Estimates, from a fitted model

Columns: ML-estimated Young's modulus [GPa]; ML-estimated formation enthalpy [eV/atom]; ML-estimated volume per atom [Å³]; ML-estimated Debye θ [K]
CdAg2SnS4 (cadmium silver tin sulfide): 41.3 -0.43 24.2 200
V4Hf6B7N3: 426 -1.1 11.15 570
intermetallic YbAlRh2: 151 -0.9 15.69 290
ScMn2NbS6 (scandium manganese niobium sulfide): 90 -1.4 19.14 340
Fe4Sb9.79Ge2.21: 119 -0.10 21.4 280
Yb2Zr2S7 (ytterbium zirconium sulfide): 87 -2.0 21.8 290
SnVS4 (tin vanadium sulfide): 55 -0.68 20.5 260
Li4Si4Ge3O16: 167 -2.6 10.37 670
B2Pb4SeO10: 49.3 -1.6 14.84 220
Zr0.97N0.03V2: 66 -0.10 16.96 240
Al6Lu2Ca9AsN13: 171 -1.4 14.38 510
Gd2Ti2Se7: 77 -1.6 23.0 230
Hf2ZrWC4: 441 -0.9 11.94 570
Te3Sb: 38.3 -0.08 32.6 150
CaZn1.92Sb0.08 (calcium zinc antimonide): 73 -0.33 21.5 300
ZrTiTaNbMoC5: 472 -0.75 11.22 680